# ML estimates (not simulated directly)

## Li5Ag5Au2Se8 (C2/m)
ML-r2SCAN meta-GGA results
L*: 55.1

## Nb5Se2S2 (C2/m)
ML-r2SCAN meta-GGA results
L*: 77.2